Estimated by a model fitted to DFT

P-6m2 NbN(10-11) on Pm-3m FeCo(110); ML-estimated r²SCAN+rVV10; ideal work of separation (W_sep): 3.99 J m-2
rhombohedral Ni₃Se₂(101̄1)/hexagonal Ho(0001); ML-estimated r²SCAN+rVV10; ideal work of separation (W_sep): 2.96 J m-2
P63/mmc VP(10-10) on Pnma BaH2(100); ML-estimated r²SCAN+rVV10 (remark: this method failed a lab check: work of separation); ideal work of separation (W_sep): 1.3 J m-2
tetragonal CaMoO₄(101)/scheelite-type SrZnF₄(101); ML-estimated r²SCAN+rVV10; ideal work of separation (W_sep): 1.43 J m-2
cubic Sc₃InN(100)/orthorhombic V₃B₄(001); ML-estimated r²SCAN+rVV10; ideal work of separation (W_sep): 2.78 J m-2
TaN(101̄1) [P6̄2m]/tetragonal Mn₂Au(110); ML-estimated r²SCAN+rVV10; ideal work of separation (W_sep): 2.59 J m-2
monazite-type LaVO₄(010)/tetragonal TlInTe₂(110); ML-estimated r²SCAN+rVV10; ideal work of separation (W_sep): 0.72 J m-2
P-3m1 Sb2Te(0001) on Fm-3m HfN(100); ML-estimated r²SCAN+rVV10; ideal work of separation (W_sep): 1.12 J m-2
I4/mcm Ta2B(001) on P-62m TaN(11-20); ML-estimated r²SCAN+rVV10; ideal work of separation (W_sep): 4.94 J m-2
face-centered cubic Rh(100)/orthorhombic RbO(013); ML-estimated r²SCAN+rVV10 (remark: this method failed a lab check: work of separation); ideal work of separation (W_sep): 0.47 J m-2
cubic PtAl(111)/CsCl-type TiTc(111); ML-estimated r²SCAN+rVV10; ideal work of separation (W_sep): 4.77 J m-2
cubic TaIr₃(111)/AlB2-type ThNi₂(101̄0); ML-estimated r²SCAN+rVV10; ideal work of separation (W_sep): 4.35 J m-2
CuZn(110)–TiO₂(101) (rutile structure) interface; ML-estimated r²SCAN+rVV10 (remark: this method failed a lab check: a work of adhesion's change between two substrates); separation work: 0.94 J m-2
hexagonal Zr(101̄0)/TaN(112̄0) [P6̄m2]; ML-estimated r²SCAN+rVV10; ideal work of separation (W_sep): 4.96 J m-2
cubic MgAl₂O₄(110)/double perovskite Ca₃WO₆(101̄); ML-estimated r²SCAN+rVV10; ideal work of separation (W_sep): 2.37 J m-2
Chevrel-phase Mo₃Te₄(011̄2)/face-centered cubic Pd(111); ML-estimated r²SCAN+rVV10; ideal work of separation (W_sep): 1.57 J m-2